{"formula": "monoclinic SrSiN2", "sg": "P2_1/c, no. 14", "case": "vacant silicon site (Va(Si)), in the growth that favours it most", "xc": "ML-r2SCAN with HSE06 band edges", "remark": "further charges may be stable", "E_f(q = +2, E_F = E_VBM) [eV]": 2.94}
{"formula": "cubic Sc4C3", "sg": "I-43d, no. 220", "case": "aluminum substituting for carbon (Al(C)), in the growth that favours it most", "xc": "ML-r2SCAN with HSE06 band edges", "remark": "further charges may be stable", "E_f(q = +2, E_F = E_VBM) [eV]": 4.62}
{"formula": "orthorhombic Hg2ZnS3", "sg": "Cmc2_1, no. 36", "case": "nitrogen substituting for sulfur (N(S)), in the growth that favours it most", "xc": "ML-r2SCAN with HSE06 band edges", "remark": "further charges may be stable", "E_f(q = +2, E_F = E_VBM) [eV]": 3.32}
{"formula": "Zn2TeSe", "sg": "R3m", "case": "Se on Zn's site, in the growth that favours it most", "xc": "ML-r2SCAN+rVV10 with HSE06 band edges", "remark": "further charges may be stable", "E_f(q = +2, E_F = E_VBM) [eV]": 2.46}